Estimates, from a fitted model

Columns: ML-estimated fundamental gap [electron-volts]; ML-estimated Debye temperature [K]; ML-estimated incompressibility [gigapascals]; ML-estimated indentation hardness [GPa]
Mg0.85Zn0.15O is 6.44, 815, 160, 9.1
SnP0.75As0.25HO4 is 3.89, 305, 36, 3.51
NaMn3TlO5 is 1.79, 373, 100, 6.0
Co1.84Mn0.16O3 is 1.23, 551, 200, 13.0
CsHMoO4 is 4.25, 191, 19, 1.67
La1.98Ce0.02O3 is 5.46, 344, 110, 5.8
Ca0.6Zn0.4O is 4.61, 506, 120, 5.7
ZrTiBeS5 is 1.11, 402, 72, 3.66